Surrogate-model predictions

surrogate HSE06 run on Ga1 In1 O4 Zn1 [P2/m], Li_{In}–Sn_{Zn} complex, atomically ordered alloy (remark: shallow levels aren't counted) finished: (+1/0) defect level above the top of the valence band = 0.5 eV
ML-estimated HSE06 run on theta-Al2O3, Hf_{Al}–Ni_{i} complex finished: E_bind (energy released on pairing) for (Hf_{Al}-Ni_{i})^{-1} formed from Hf_{Al}^{-1} + Ni_{i}^{0} = 0.95 eV
ML-estimated HSE06 run on β-Ga2O3 [C2/m], Al on Ga's site next to La on Ga's site (remark: shallow levels aren't counted) finished: (+1/0) defect level above the top of the valence band = 0.6 eV
estimated r²SCAN run on As1 Ga1 [F-43m], phosphorus–vacancy pair moving on the arsenic sublattice, zinc-blende, -2 charge state finished: migration barrier = 2.44 eV
ML-estimated HSE06 run on HfO2 [Pca21], Cd on Hf's site next to Si on Hf's site finished: E_bind (energy released on pairing) for (Cd_{Hf}-Si_{Hf})^{-3} formed from Cd_{Hf}^{-2} + Si_{Hf}^{-1} = 0.17 eV
surrogate HSE06 run on wurtzite BeO [P63mc], Vac_{O}–Cu_{i} complex (remark: shallow levels aren't counted) finished: (+2/+1) defect level above the top of the valence band = 2.8 eV
ML-estimated HSE06 run on diamond-cubic Ge [Fd-3m], Sb on Ge's site next to interstitial K (remark: shallow levels aren't counted) finished: (+2/0) defect level above the top of the valence band = 0.66 eV
estimated HSE06 run on B4 ZnO, Sn_{Zn}–Cu_{i} complex (remark: shallow levels aren't counted) finished: (+3/+1) defect level above the top of the valence band = 1.85 eV
ML-HSE06 run on C [Fd-3m], Al_{C}–Co_{i} complex finished: E_bind (energy released on pairing) for Fermi energy at mid-gap = 1.54 eV
ML-predicted HSE06 run on zinc-blende SiGe [F-43m], Sn_{Ge}–Vac_{Si} complex, atomically ordered alloy finished: E_bind (energy released on pairing) for (Sn_{Ge}-Vac_{Si})^{-2} formed from Sn_{Ge}^{0} + Vac_{Si}^{-2} = 0.75 eV
surrogate r²SCAN run on C1 Si1 [P63mc], interstitial vanadium diffusion, 4H, +1 charge state finished: migration barrier = 2.99 eV
ML-predicted HSE06 run on diamond cubic Si, Al_{Si}–Re_{Si} complex (remark: shallow levels aren't counted) finished: (+1/0) defect level below the bottom of the conduction band = 0.22 eV
surrogate HSE06 run on m-ZrO2, La_{Zr}–N_{i} complex finished: E_bind (energy released on pairing) for Fermi energy at the conduction band edge = -0.06 eV
ML-predicted HSE06 run on cubic InP [F-43m], Sr_{In}–W_{In} complex finished: E_bind (energy released on pairing) for (Sr_{In}-W_{In})^{+2} formed from Sr_{In}^{-1} + W_{In}^{+3} = 0.97 eV
ML-predicted HSE06 run on hexagonal La2O3 [P-3m1], Ag on La's site next to Mo on La's site finished: E_bind (energy released on pairing) for (Ag_{La}-Mo_{La})^{-2} formed from Ag_{La}^{-2} + Mo_{La}^{0} = 0.24 eV
ML-HSE06 run on rutile TiO2 [P42/mnm], Nb on Ti's site next to Zn on Ti's site (remark: shallow levels aren't counted) finished: (+2/+1) defect level above the top of the valence band = 0.17 eV
ML-HSE06 run on rhombohedral LaAlO3 [R-3c], Si_{Al}–Na_{i} complex finished: E_bind (energy released on pairing) for (Si_{Al}-Na_{i})^{+2} formed from Si_{Al}^{+1} + Na_{i}^{+1} = -0.02 eV
ML-r²SCAN run on Te1 Zn1 [F-43m], He_{i} migration, zinc-blende, neutral finished: migration barrier = 0.66 eV
ML-HSE06 run on wurtzite AlN [P63mc], Zr on Al's site next to interstitial Fe (remark: shallow levels aren't counted) finished: (+2/+1) defect level above the top of the valence band = 2.54 eV
estimated r²SCAN run on O2 Si1 [P3221], bromine–vacancy pair moving on the oxygen sublattice, α-quartz, -1 charge state finished: migration barrier = 4.83 eV
ML-estimated HSE06 run on hexagonal GeO2, Fe_{Ge}–Vac_{Ge} complex (remark: shallow levels aren't counted) finished: (0/-1) defect level above the top of the valence band = 2.77 eV
surrogate HSE06 run on 2H-MoS2 [P63/mmc], Sc on Mo's site next to interstitial O finished: E_bind (energy released on pairing) for (Sc_{Mo}-O_{i})^{-2} formed from Sc_{Mo}^{-2} + O_{i}^{0} = 0.19 eV
ML-predicted HSE06 run on Hf1 O4 Zr1 [Pc], Ga_{Hf}–Li_{Zr} complex, atomically ordered alloy finished: E_bind (energy released on pairing) for (Ga_{Hf}-Li_{Zr})^{-4} formed from Ga_{Hf}^{-1} + Li_{Zr}^{-3} = -0.18 eV
ML-predicted HSE06 run on alpha-SnO [P4/nmm], W_{Sn}–N_{i} complex finished: E_bind (energy released on pairing) for (W_{Sn}-N_{i})^{+1} formed from W_{Sn}^{+2} + N_{i}^{-1} = 1.24 eV